Learned estimates of DFT results for materials that may not exist (not simulated directly)

## a-La2O3-TiO2-TeO2 (31.5 mol% TiO2 and 31.5 mol% TeO2, balance La2O3)
ML-DFT-r2SCAN results
remark: a learned potential made the glass
formation energy: -2.94 eV per atom

## a-Ga2O3-SiO2 (37.4 mol% SiO2, balance Ga2O3)
ML-r2SCAN+rVV10 results
remark: a learned potential made the glass
formation energy: -2.23 eV per atom

## TaAs2La [Cmmm], (001) surface
ML-DFT-r2SCAN results
E_ads of CO (r2SCAN): -1.60 eV

## a-S76As14Se10
ML-r2SCAN+D3 results
remark: a learned potential made the glass
formation energy: 0.03 eV per atom

## AlSbP (P fraction 0.5)/AlAsSb (Sb fraction 0.5625) heterojunction, strained to InP (001)
ML-HSE06 + spin-orbit coupling results
remark: this method failed a lab check
valence band step from AlAs0.4375Sb0.5625 to AlSb0.5P0.5: -0.25 eV

## rhombohedral Bi2Se3 (0001)/zinc-blende ZnTe (100) heterojunction, coincidence cell 2
ML-r2SCAN+rVV10 with HSE06 band edges results
valence band step from ZnTe to Bi2Se3: -1.12 eV

## a-Ga48B40Zr12
ML-DFT-r2SCAN results
remark: a learned potential made the glass
density: 5.88 g/cc

## monoclinic BiNi2BN2O10 [No. 11], (001) face
ML-r2SCAN+U results
surface energy: 0.40 J/m^2

## ZnCuSi2Ge2O10 [Pnnm]
ML-r2SCAN+U results
predicted band gap: 2.78 eV

## amorphous Si53Al38Ti9 oxide
ML-DFT-r2SCAN results
remark: a learned potential made the glass
formation energy: -2.99 eV per atom

## monoclinic Cs2RhF8 (cesium rhodium fluoride) [No. 12]
ML-DFT-r2SCAN results
bulk elastic modulus: 16.1 GPa

## tetragonal palladium sulfide [No. 84], Cl atom occupying a S lattice site
ML-r2SCAN with HSE06 band edges results
remark: further charges may be stable
(+1/0) defect level above the top of the valence band: 0.80 eV

## SrZrO3/YAl0.5Sc0.5O3 heterojunction, strained to GdScO3 (001)
an ML model of a dielectric-dependent hybrid + spin-orbit coupling results
remark: this method failed a lab check
valence band step from YAl0.5Sc0.5O3 to SrZrO3: -0.49 eV

## rhombohedral Sr2B2AsPO10 [No. 166], Al atom occupying a B lattice site
ML-DFT-HSE06 results
remark: further charges may be stable
(+1/0) defect level above the top of the valence band: 0.70 eV

## cubic yttrium [No. 229], dilute-limit Ag incorporation
ML-DFT-r2SCAN results
dissolution energy from the elemental solute: -0.13 eV

## amorphous Ga0.6Be0.4O0.79N0.34 on 4H-SiC
ML-r2SCAN with hybrid band edges results
remark: a learned potential made the glass; this method failed a lab check
ΔEc (Ga0.6Be0.4O0.79N0.34 relative to 4H-SiC): -0.46 eV

## Hf14Co10Sn11Pd10 [I41md]
ML-DFT-r2SCAN results
predicted band gap: 0.00 eV

## SrHfO3/KNbO3 on SrTiO3(001)
an ML model of a dielectric-dependent hybrid + spin-orbit coupling results
remark: this method failed a lab check
conduction band step from SrHfO3 to KNbO3: -3.12 eV

## triclinic SrLa3Y3GeO12 [No. 1], (001) face
ML-DFT-r2SCAN results
surface energy: 1.12 J/m^2

## MnPdCl6 [P-31c]
ML-DFT-HSE06 results
predicted band gap: 2.05 eV

## silicon titanium oxide glass (Ti/(Si+Ti) = 0.04)
ML-DFT-r2SCAN results
remark: a learned potential made the glass
formation energy: -2.92 eV per atom

## β-(In0.25Ga0.75)2O3/β-Ga2O3 heterojunction, strained to β-Al0.75Ga1.25O3 (−201)
an ML model of a dielectric-dependent hybrid + spin-orbit coupling results
remark: this method failed a lab check
conduction band step from β-In0.5Ga1.5O3 to β-Ga2O3: 0.25 eV

## monoclinic tin selenohypodiphosphate [No. 7]
ML-DD-r2SCANH with spin-orbit coupling results
predicted band gap: 2.13 eV

## amorphous Zr43Sr29Ti28 oxynitride with 29% N
ML-r2SCAN with HSE06's shift results
remark: a learned potential made the glass; this method failed a lab check
predicted Tauc band gap: 3.47 eV

## a-Nb38Te36As26
ML-r2SCAN+rVV10 results
remark: a learned potential made the glass
density: 6.13 g/cc

## triclinic Cd6Br7Cl5 [No. 2]
ML-r2SCAN+rVV10 results
electron effective mass m*: 0.33 mₑ

## orthorhombic Sn2ThO6 (tin thorium oxide) [No. 71], (110) face
ML-DFT-r2SCAN results
ionization potential (IP): 7.23 eV

## orthorhombic BaLa2Te4 (barium lanthanum telluride) [No. 62], (100) face
an ML model of the study of adsorption in HSE06+D4 (starting from r2SCAN's structures) results
ΔE_ads(CO) at the HSE06-D4 level: -0.49 eV

## cubic LiLa2AgO4 (lithium lanthanum silver oxide) [No. 215], (100) face
ML-DFT-r2SCAN results
ionization potential (IP): 4.14 eV

## monoclinic Sr2Ti3O8 (strontium titanium oxide) [No. 12]
ML-r2SCANh results
εs: 51.7

## TlMgSbI6 [P312]
ML-r2SCAN+rVV10 results
E_f: -0.71 eV per atom

## AlGaN2 (000-1) contacted by Hf2Ga3
ML-DFT-r2SCAN results
interface energy per unit area: 0.43 J/m^2